A fitted model's guesses (not simulated directly):

Calculations on H20C22SeN4O4 (space group P21/c) with ML-r²SCAN+rVV10 yield a formation energy from the elements of -0.1 eV atom⁻¹. With ML-r2SCAN, we obtain for CuAl on α-Ga2O3(0001) an areal energy density of the interface of -3.0 J m⁻². With ML-r²SCAN with HSE06's shift, we obtain for amorphous Sn56Al28N16 oxide (remark: a learned potential made the glass; this method failed a lab check) an estimated E$_{g}$ (Tauc) of 3.0 eV. Calculations on the 4H-SiC(000$\bar{1}$)/CuAl interface with ML-r²SCAN with HSE06 band edges (remark: this method failed a lab check) yield a Schottky barrier height for electrons of 2.5 eV. With ML-r²SCAN+rVV10, we obtain for CeLiKBr$_{6}$ (space group No. 163) a formation energy from the elements of -1.8 eV atom⁻¹. With ML-r2SCAN, we obtain for AlInZnS$_{4}$ (space group No. 82) (remark: without LO-TO splitting) a top zone-centre optical mode of 436 1/cm. With ML-r2SCAN, we obtain for amorphous SiO2/HfO2 with an oxide layer of 75% Al and 25% Ga (remark: a learned potential made the glass; this method failed a lab check; the HfO2 is largely crystalline) a change in threshold voltage of 0.20 V. Calculations on PtSr$_{8}$Ge$_{2}$O$_{14}$ (space group No. 5) with ML-r2SCAN yield a high-frequency dielectric constant of 3.7.